# A fitted model's guesses for known or invented materials

AcThPaO6 (Imm2), Si on Th's site, in the growth that favours it most by ML-r2SCAN with HSE06 band edges (remark: further charges may be stable) => formation energy with Fermi level in mid gap 2.75 eV
yttrium scandium oxide (YSc<sub>3</sub>O<sub>6</sub>) (#206), Sc<sub>i</sub>, under the most favorable growth conditions for the defect by ML-r2SCAN with HSE06 band edges (remark: further charges may be stable) => formation energy with Fermi level in mid gap -1.45 eV
tin niobium oxide (SnNbO<sub>4</sub>) (#8), H<sub>i</sub> by an ML model of the study of a defect (r2SCAN, against HSE06's band edges) (remark: further charges may be stable) => defect's formation energy in mid-gap, under the growth that favours it 0.55 eV
potassium indium antimonide (K<sub>3</sub>InSb<sub>2</sub>) (#2), Sb<sub>i</sub>, under the most favorable growth conditions for the defect by ML-r2SCAN+rVV10 with HSE06 band edges (remark: further charges may be stable) => formation energy with Fermi level in mid gap 0.98 eV
magnesium cadmium sulfide (Mg<sub>3</sub>CdS<sub>4</sub>) (#31), v<sub>S</sub>, under the most favorable growth conditions for the defect by ML-r2SCAN+rVV10 with HSE06 band edges (remark: further charges may be stable) => formation energy with Fermi level in mid gap 2.16 eV
copper gallium lutetium selenide (Cu<sub>3</sub>GaLu<sub>2</sub>Se<sub>6</sub>) (#5), v<sub>Cu</sub>, under the most favorable growth conditions for the defect by ML-r2SCAN with HSE06 band edges (remark: further charges may be stable) => formation energy with Fermi level in mid gap -0.30 eV
calcium oxide (CaO) (#194), H<sub>i</sub> by an ML model of the study of a defect (r2SCAN, against HSE06's band edges) (remark: further charges may be stable) => defect's formation energy in mid-gap, under the growth that favours it 1.51 eV
NaTe<sub>3</sub>Se<sub>4</sub>Cl<sub>2</sub> (#2), v<sub>Se</sub>, under the most favorable growth conditions for the defect by ML-r2SCAN+rVV10 with HSE06 band edges (remark: further charges may be stable) => formation energy with Fermi level in mid gap 0.59 eV
tin sulfide (SnS) (#63), C<sub>i</sub> by an ML model of the study of a defect (r2SCAN+rVV10, against HSE06's band edges) (remark: further charges may be stable) => defect's formation energy in mid-gap, under the growth that favours it 3.40 eV
AgMg2GaTe4 (I-42m), Mg vacancy, in the growth that favours it most by ML-r2SCAN+rVV10 with HSE06 band edges (remark: further charges may be stable) => formation energy with Fermi level in mid gap 0.90 eV
magnesium zinc oxide (Mg<sub>3</sub>Zn<sub>2</sub>O<sub>5</sub>) (#12), H<sub>i</sub> by an ML model of the study of a defect (r2SCAN, against HSE06's band edges, with one trapped carrier's self-interaction removed) (remark: further charges may be stable) => defect's formation energy in mid-gap, under the growth that favours it 1.54 eV
calcium bismuth iodide (Ca<sub>3</sub>BiI<sub>3</sub>) (#214), H<sub>i</sub> by an ML model of the study of a defect (r2SCAN+rVV10, against HSE06's band edges) (remark: further charges may be stable) => defect's formation energy in mid-gap, under the growth that favours it 1.35 eV
BiNbO4 (Pnna), K on Bi's site by an ML model of the study of a defect (r2SCAN, against HSE06's band edges) (remark: further charges may be stable) => defect's formation energy in mid-gap, under the growth that favours it 1.20 eV
AlSr<sub>2</sub>BaO<sub>4</sub>F (#140), Mg<sub>Al</sub>, under the most favorable growth conditions for the defect by ML-r2SCAN with HSE06 band edges (remark: further charges may be stable) => formation energy with Fermi level in mid gap -0.81 eV
Mg<sub>18</sub>GeSe<sub>13</sub>S<sub>6</sub> (#148), C<sub>Se</sub> by an ML model of the study of a defect (r2SCAN+rVV10, against HSE06's band edges, with one trapped carrier's self-interaction removed) (remark: further charges may be stable) => defect's formation energy in mid-gap, under the growth that favours it 3.68 eV
Si<sub>3</sub>N<sub>4</sub> (#227), Bi<sub>Si</sub>, under the most favorable growth conditions for the defect by ML-r2SCAN with HSE06 band edges (remark: further charges may be stable) => formation energy with Fermi level in mid gap 6.47 eV
rubidium chromium neptunium sulfide (Rb<sub>2</sub>Cr<sub>2</sub>NpS<sub>6</sub>) (#12), Cr<sub>Np</sub>, under the most favorable growth conditions for the defect by ML-r2SCAN with HSE06 band edges (remark: further charges may be stable) => formation energy with Fermi level in mid gap 0.52 eV
BeSiAsP (I212121), O on P's site, in the growth that favours it most by ML-r2SCAN with HSE06 band edges (remark: further charges may be stable) => formation energy with Fermi level in mid gap 3.16 eV
In<sub>2</sub>Ag<sub>2</sub>Se<sub>3</sub>S (#5), In<sub>Ag</sub>, under the most favorable growth conditions for the defect by ML-r2SCAN+rVV10 with HSE06 band edges (remark: further charges may be stable) => formation energy with Fermi level in mid gap 0.57 eV
Bi7Nb3O18 (P1), Mg on Bi's site by an ML model of the study of a defect (r2SCAN, against HSE06's band edges, with one trapped carrier's self-interaction removed) (remark: further charges may be stable) => defect's formation energy in mid-gap, under the growth that favours it 0.84 eV
lanthanum niobium oxide (LaNbO<sub>4</sub>) (#15), Cl<sub>O</sub>, under the most favorable growth conditions for the defect by ML-r2SCAN with HSE06 band edges (remark: further charges may be stable) => formation energy with Fermi level in mid gap 1.07 eV
Ba<sub>3</sub>BO<sub>3</sub>P (#194), K<sub>Ba</sub>, under the most favorable growth conditions for the defect by ML-r2SCAN with HSE06 band edges (remark: further charges may be stable) => formation energy with Fermi level in mid gap -0.17 eV
MgHg3S4 (P-43m), Li on Mg's site, in the growth that favours it most by ML-r2SCAN+rVV10 with HSE06 band edges (remark: further charges may be stable) => formation energy with Fermi level in mid gap 0.36 eV
B4C (Cm), interstitial Cu by an ML model of the study of a defect (r2SCAN, against HSE06's band edges) (remark: further charges may be stable) => defect's formation energy in mid-gap, under the growth that favours it 4.31 eV